Surrogate-model predictions

[surrogate HSE06] 4H-SiC (P63mc), O at a C site next to a Cu_i interstitial (remark: shallow levels aren't counted): location of ε(+1/0) above the valence band edge = 2.73 eV